Approximate values from a learned model for possibly hypothetical materials.

formula & space group & theory & zero-point energy correction [meV atom⁻¹] \\
\hline
Tl2InSe2S3 & Cmc21 & ML-r²SCAN+rVV10 & 25.6 \\
ScMn6Si6 & P6/mmm & ML-r2SCAN & 51.7 \\
InGeO(PO4) & P-1 & ML-r²SCAN+U & 81 \\
Sr3MgSi2O8 & C2/c & ML-r2SCAN & 73.8 \\
La3PO3F8 & P212121 & ML-r2SCAN & 59.2 \\
RbGa2P5O16 & Pc & ML-r2SCAN & 96 \\
Al6Ag5 & I41/acd & ML-r2SCAN & 31.0 \\
TlV4O10 & P-1 & ML-r2SCAN & 71.9 \\
Na3CaCr3SiO12 & P1 & ML-r²SCAN+U & 72.6 \\
Ba2LaGaO5 & Imma & ML-r2SCAN & 46.5 \\
Sc2MoO6 & Pca21 & ML-r2SCAN & 71.3 \\
Sc3O2F5 & Pnma & ML-r2SCAN & 62.3 \\
HfNb2N3 & P-3m1 & ML-r2SCAN & 62.2 \\
TlAlCr4S8 & F-43m & ML-r2SCAN & 45.1 \\
K3LiTh2O6 & C2/c & ML-r2SCAN & 44.8 \\
LiAgAl2Te4 & I-4 & ML-r²SCAN+rVV10 & 31.3 \\
BiMgInS4 & Imma & ML-r2SCAN & 33.8 \\
Gd3GaMnS7 & P63 & ML-r2SCAN & 35.6 \\
CaGa2Si2 & P-3m1 & ML-r2SCAN & 37.0 \\
CaSc2S4 & Pnma & ML-r2SCAN & 40.6 \\
Li3AlMo2O6(AsO4)2 & P-1 & ML-r2SCAN & 77 \\
SrTc2O2(Sb2O7)2 & P21/c & ML-r²SCAN+U & 68.5 \\
CaYAlTiO6 & Pc & ML-r²SCAN+U & 71.0 \\
BaCu6Te6S & P2 & ML-r2SCAN & 23.6 \\